Machine-learning estimates for materials that may not exist.

ML-DFT-r2SCAN gives an AuAl$_{2}$/Ga$_{2}$AsSb(001) stack an energy per unit interface area of 0.77 J/m².
ML-r2SCAN, quasi-harmonic to first order gives Ta$_{3}$Zn$_{3}$Re$_{3}$Sn$_{3}$C$_{2}$ (Cmmm) a mean linear thermal expansion coefficient at 300 K from r2SCAN of 8.2 10⁻⁶/K.